Surrogate-model predictions

## wurtzite GaN (space group P63mc), first-neighbour pair formed by La on the Ga sublattice and the V_N defect
estimated HSE06 results
remark: shallow levels aren't counted
thermodynamic +1/0 level above the valence band: 2.77 eV

## monoclinic ZrO2, Ta at a site normally held by Zr in the first coordination shell of substitutional Al on the Zr site
surrogate HSE06 results
remark: shallow levels aren't counted
location of ε(+1/0) above the valence band edge: 0.71 eV

## hexagonal La2O3, nearest-neighbor pair of substitutional P on the La sublattice and I on the O site
ML-predicted HSE06 results
remark: shallow levels aren't counted
+5/+3 ionization level above the VBM: 0.69 eV

## diamond cubic Si (space group Fd-3m), nearest-neighbor pair of a vacant Si site and Al substituting for Si
ML-predicted HSE06 results
remark: shallow levels aren't counted
0/-1 level relative to the VBM: 0.57 eV

## wurtzite AlN, single Ca atom replacing Al adjacent to Sr occupying one Al site
ML-estimated HSE06 results
remark: shallow levels aren't counted
+2/+1 level relative to the VBM: 0.28 eV

## monoclinic HfO2 (space group P21/c), tin atom occupying a hafnium site paired with a nitrogen atom at an interstitial site
surrogate HSE06 results
remark: shallow levels aren't counted
transition level above valence band (+1/-1): 2.56 eV

## rutile GeO2 (space group P42/mnm), nearest-neighbor pair of S at an O site and Ge in place of one O atom
ML-estimated HSE06 results
remark: shallow levels aren't counted
-1/-2 level, VBM-referenced: 3.19 eV

## beta-Ga2O3 (space group C2/m), Ti on Ga's site next to interstitial vanadium (V, which isn't a vacancy)
ML-predicted HSE results
remark: shallow levels aren't counted
transition level above valence band (+3/+2): 2.57 eV

## rock-salt MgO, phosphorus substituting for oxygen paired with a nitrogen atom at an interstitial site
ML-HSE06 results
remark: shallow levels aren't counted
ε(-1/-2) referenced to the valence band edge: 4.04 eV

## 4H-SiC (space group P63mc), one As atom in place of a host Si atom and Na at an interstitial site on neighbouring sites
ML-estimated HSE06 results
remark: shallow levels aren't counted
position of the +2/0 level above the VBM: 2.74 eV

## zinc-blende InP (space group F-43m), 1NN complex of a single Nb atom replacing In with an extra H atom between lattice sites
ML-HSE06 results
remark: shallow levels aren't counted
+1/0 level, VBM-referenced: 1.34 eV

## corundum (Al2O3), substitutional In on the Al sublattice next to a Ni_i interstitial
ML-predicted HSE06 results
remark: shallow levels aren't counted
+1/0 charge-state transition energy above the VBM: 4.23 eV

## C-type Sc2O3, 1NN complex of a single C atom replacing Sc with a single Be interstitial
ML-HSE06 results
remark: shallow levels aren't counted
transition level above valence band (+3/+1): 3.35 eV

## bixbyite In2O3, interstitial Fe next to interstitial H
ML-predicted HSE06 results
remark: shallow levels aren't counted
thermodynamic +2/+1 level above the valence band: 2.02 eV

## rutile SnO2, Ni_Sn-Fe_i pair
ML-predicted HSE06 results
remark: shallow levels aren't counted
E(+1/0) − E_VBM: 1.89 eV

## β-Si3N4, first-neighbour pair formed by one Zr atom in place of a host Si atom and substitutional Al on the Si site
ML-predicted HSE06 results
remark: shallow levels aren't counted
ε(0/-1) referenced to the valence band edge: 0.69 eV

## bixbyite Y2O3, Se substituting for O paired with substitutional Hf on the Y site at nearest-neighbour distance
surrogate HSE06 results
remark: shallow levels aren't counted
thermodynamic charge transition level (+1/0) from the valence band: 4.95 eV

## α-Ge, Te on Ge's site next to interstitial Li
ML-HSE06 results
remark: shallow levels aren't counted
+3/+1 thermodynamic level (from VBM): 0.44 eV

## HfSiO4 (space group I41/amd), Al on Hf's site next to Fe on Hf's site
ML-predicted HSE06 results
remark: shallow levels aren't counted
position of the -2/-3 level above the VBM: 4.6 eV

## crystalline InGaZnO4, with Ga and Zn ordered in rows, nearest-neighbour pair of one Be atom in place of a host In atom and the Ta-on-In substitution
ML-HSE06 results
remark: shallow levels aren't counted
+2/+1 thermodynamic level (from VBM): 0.18 eV

## alpha-quartz SiO2, interstitial K and Te substituting for O side by side
ML-predicted HSE06 results
remark: shallow levels aren't counted
+1/-1 ionization level above the VBM: 6.06 eV

## cubic diamond (C), first-neighbour pair formed by As at a site normally held by C and a single Cl atom replacing C
ML-estimated HSE06 results
remark: shallow levels aren't counted
energy of the +2/+1 transition above the valence band top: 1.9 eV